According to ML-r2SCAN with spin–orbit coupling, cesium metaborate (I4/mcm) has a valence-band spin splitting Δ_v of 0.0 meV. According to ML-r2SCAN+U, TlP2O7 (P2_1) has a ρ of 4.4 g/cm3. According to ML-r2SCAN meta-GGA, Hg2Pa2O7 (P-1) has a largest gap in the phonon spectrum of 5 cm-1. According to ML-r2SCAN meta-GGA, Zr2VS3O6 (R-3) has a C13 of 56 GPa. According to ML-r2SCAN+U, InCu4AgCl3F9 (Pc) (calculated at 300 K) has a percentage of the inverse lifetime of heat-carrying phonons due to four-phonon collisions of 20. According to ML-r2SCAN meta-GGA, La2N5Ru5 (Pmmm) has a transverse sound velocity of 3.3 km s⁻¹. According to ML-r2SCAN meta-GGA, Ca3ScAl11InAg2 (Fm-3m) has a wavelength at the reflectance minimum of 598 nm. At the ML-r2SCAN meta-GGA level, Ca2PtAl3 (P6_3/mmc) shows a position of the lowest plasmon resonance of 14 eV.